These calculated values have been blurred a little, so none is exact

theta-Al2O3 (C2/m), N on O's site next to a vacancy of Al by approximate hybrid DFT (HSE06) (remark: N_O–v_Al(+2) can rearrange into a lower defect; N_O–v_Al can rearrange into a lower defect) -> transition level ε(2+/+) measured from the VBM 1.58 eV
gallium nitride (GaN), Fe–vacancy complex (Fe_Ga–V_N) by approximate hybrid DFT (HSE06) -> transition level ε(2+/+) measured from the VBM 1.08 eV
ordered Hf0.5Zr0.5O2 (Pc, monoclinic), La–Si complex (La_Hf–Si_Hf), ordered mixed crystal by approximate hybrid DFT (HSE06) -> binding energy of the complex (La_Hf′ + Si_Hf• → (La_Hf–Si_Hf)×, positive if bound) 0.76 eV
hafnium oxide (HfO2) (Pca21, orthorhombic), hafnium–oxygen divacancy (V_Hf–V_O) by approximate hybrid DFT (HSE06) (remark: v_Hf–v_O(-6) may not be converged; v_Hf(-4) may not be converged; v_Hf can rearrange into a lower defect) -> binding energy of the complex (V_Hf′′′′ + V_O′′ → (V_Hf–V_O)′′′′′′, positive if bound) -0.28 eV
monoclinic ZrO2 (P21/c, monoclinic), Nb–H complex (Nb_Zr–H_i) by approximate hybrid DFT (HSE06) -> transition level ε(-/2-) measured from the VBM 4.83 eV
4H-SiC (P63mc), Sc on Si's site next to interstitial O by approximate hybrid DFT (HSE06) -> binding energy of the complex (Sc_Si× + O_i× → (Sc_Si–O_i)×, positive if bound) 1.43 eV